# Machine-learning estimates (not simulated directly)

| compound | method | remark | effective work function [eV] |
|---|---|---|---|
| crystalline MoWC₂/a-HfSiO₄, with 4.5 O/nm² at the interface | ML-DFT-r2SCAN | a learned potential made the glass; this method failed a lab check | 4.7 |
| crystalline W₃Al/a-ZrO₂, with 7 O/nm² at the interface | ML-DFT-r2SCAN | a learned potential made the glass; this method failed a lab check | 4.1 |
| Tc₃Au/a-HfSiO₄ | ML-DFT-r2SCAN | a learned potential made the glass; this method failed a lab check | 4.6 |
| CoNb/a-ZrO₂, with 4.5 O/nm² at the interface | ML-DFT-r2SCAN | a learned potential made the glass; this method failed a lab check | 4.1 |
| crystalline In3Hf on amorphous HfSiO4 | ML-DFT-r2SCAN | a learned potential made the glass; this method failed a lab check | 4.2 |
| MoY/a-HfO₂ | ML-DFT-r2SCAN | a learned potential made the glass; this method failed a lab check | 3.3 |
| Bi₃Cd/a-Al₂O₃, with 7 O/nm² at the interface | ML-DFT-r2SCAN | a learned potential made the glass; this method failed a lab check | 5.2 |
| largely disordered YHf on amorphous Al2O3 with 2 O/nm² between them | ML-DFT-r2SCAN | a learned potential made the glass; this method failed a lab check | 3.3 |
| Ta3Mo on amorphous Al2O3 | ML-DFT-r2SCAN | a learned potential made the glass; this method failed a lab check | 3.9 |
| crystalline Cr₃Be/a-SiO₂ | ML-DFT-r2SCAN | a learned potential made the glass; this method failed a lab check | 4.1 |
| crystalline TaN on amorphous ZrO2 | ML-DFT-r2SCAN | a learned potential made the glass; this method failed a lab check | 4.3 |
| RuPb/a-Al₂O₃ | ML-DFT-r2SCAN | a learned potential made the glass; this method failed a lab check | 4.1 |
| crystalline Zr₃ScN₄/a-Al₂O₃ | ML-DFT-r2SCAN | a learned potential made the glass; this method failed a lab check | 3.1 |
| crystalline CuRh/a-HfSiO₄ | ML-DFT-r2SCAN | a learned potential made the glass; this method failed a lab check | 5.0 |
| crystalline Lu3Tc on amorphous HfO2 | ML-DFT-r2SCAN | a learned potential made the glass; this method failed a lab check | 3.4 |
| crystalline TaSbC₂/a-Al₂O₃ | ML-DFT-r2SCAN | a learned potential made the glass; this method failed a lab check | 4.3 |